Output of a DFT surrogate for possibly hypothetical materials

compound, space group, functional, work function Φ [eV]
Mn9Ag4Ru2(001) surface, No. 123, ML-r2SCAN, 4.02
ZrNbGe14(110) surface, No. 69, ML-r2SCAN, 4.45